These calculated values have been blurred a little, so none is exact.

Within the approximate hybrid DFT (HSE06) approximation, the pairing energy (Y_Hf′ + H_i• ⇌ (Y_Hf-H_i)×, energy cost of separating the pair) for the complex formed by a H interstitial and Y substituting for Hf in HZO (HfZrO4) (Pc, #7, modeled as an ordered alloy) takes the value about 0.46 eV.
Modelling the complex formed by La substituting for Zr and Ga substituting for Zr in monoclinic zirconium oxide (remark: the host may rearrange around Ga_Zr–La_Zr(0)) with approximate PBE0, one finds that the pairing energy (Ga_Zr× + La_Zr× ⇌ (Ga_Zr-La_Zr)×, energy cost of separating the pair) is about 2.05 eV.
The approximate hybrid DFT (HSE06) data give the pairing energy (Fermi energy at mid-gap, energy cost of separating the pair) for Al on Si's site next to interstitial K in α-quartz SiO2 (P3221) as 1.6 eV.
Approximate hybrid DFT (HSE06) | the complex formed by a Li interstitial and B on a lattice site in diamond-cubic germanium | pairing energy (B_Ge′ + Li_i• ⇌ (B_Ge-Li_i)×, energy cost of separating the pair) | 0.5 eV
